Estimated by a model fitted to DFT

| Compound | Functional | Remark | Work of separation (WoS) [J/m²] |
|---|---|---|---|
| neodymium hexaboride (111) on an aluminum diboride (0001) substrate | ML-r²SCAN+rVV10 | - | 2.43 |
| Ti3B4(001) on a copper zinc silicon sulfide (110) substrate | ML-r²SCAN+rVV10 | this method failed a lab check: work of separation | 1.75 |